Estimates from a network trained on simulations for materials that may not exist (not simulated directly)

When the Zn0.3125Cd0.125Mg0.5625S0.4375Se0.5625/InxGa1−xAs (x = 0.4375) interface, (001) orientation, at the in-plane lattice constant of InP is calculated with ML-HSE06+SOC (remark: this method failed a lab check), the hole barrier from the first layer into the second is -1.50 eV. We ran ML-HSE06+SOC on In0.75Ga0.25As0.8125P0.1875/In0.375Al0.625As0.5Sb0.5 on InP(001) (remark: this method failed a lab check) and found that its hole barrier from the first layer into the second is -0.31 eV.